Values estimated by a neural network:

When RbBa(GaH4)3 [Pna2_1, no. 33] is calculated with ML-HSE, the predicted band gap is 5.9 eV. When K2Ni3C14Te4 [P6/m] is calculated with ML-HSE, the predicted band gap is 0.0 eV. We ran ML-HSE on Hg4CuF6 [P3_1, no. 144] and found that its predicted band gap is 2.1 eV. When KCeCr2O8 [P-3m1, no. 164] is calculated with ML-HSE, the predicted band gap is 1.9 eV.